Surrogate-model predictions

compound & method & remark & interfacial work of separation [J m-2] \\
\hline
Fm-3m LiBr(100) with an Im-3m Nb(100) overlayer & surrogate r2SCAN+rVV10 & this method failed a lab check: work of separation & 0.71 \\
P4/mcc NbTe4(100) on Immm V3B4(110) & surrogate r2SCAN+rVV10 & - & 1.29 \\
P-3m1 Pd3P2S8(0001) with a P6_3/mmc Zr2InN(0001) overlayer & surrogate r2SCAN+rVV10 & this method failed a lab check: work of separation & 3.32 \\
CuAu(101) on B-ended MgB2(0001) (aluminium diboride structure) & surrogate r2SCAN+rVV10 & this method has passed no lab check, and failed one on pairs that react & 3.16 \\
Fm-3m Xe(111) with a P6_3/mmc AuSn(10-10) overlayer & surrogate r2SCAN+rVV10 & this method failed a lab check: work of separation & 0.18 \\
Cu(001)/Ti-terminated Ti5Si3(0001) (Mn5Si3 type) interface & surrogate r2SCAN+rVV10 & this method has passed no lab check, and failed one on pairs that react & 3.61 \\
P2_1/c Ba2TiO4(10-1) with a Pm-3m Sc3InN(110) overlayer & surrogate r2SCAN+rVV10 & this method failed a lab check: work of separation & 1.85 \\
I4_1/amd MoB(001) with a Pm-3m Fe4N(100) overlayer & surrogate r2SCAN+rVV10 & - & 5.07 \\
P-42_1m AgYTe2(001) with a Pna2_1 MgSiN2(010) overlayer & surrogate r2SCAN+rVV10 & - & 0.88 \\
Ibam SiS2(110) with a Cmcm ZrSi2(021) overlayer & surrogate r2SCAN+rVV10 & this method failed a lab check: work of separation & 0.28 \\
Ag(001)/BaF2(110) (fluorite type) interface & surrogate r2SCAN+rVV10 & this method failed a lab check: a work of adhesion's change between two substrates & 0.37 \\
C2/c BiVO4(010) with a Pca2_1 ZrO2(100) overlayer & surrogate r2SCAN+rVV10 & - & 2.23 \\
Immm Rb2PtS2(011) with a R-3m TlBiS2(0001) overlayer & surrogate r2SCAN+rVV10 & - & 0.32 \\
La(111) on BeAl2O4(100) (olivine structure) & surrogate r2SCAN+rVV10 & this method failed a lab check: a work of adhesion's change between two substrates & 2.46 \\
C2/m TaSb2(20-1) with a Pm-3m Cu3Au(110) overlayer & surrogate r2SCAN+rVV10 & - & 2.12 \\
Fm-3m Ag(111) on Pm-3m BaNbO3(110) & surrogate r2SCAN+rVV10 & - & 0.96 \\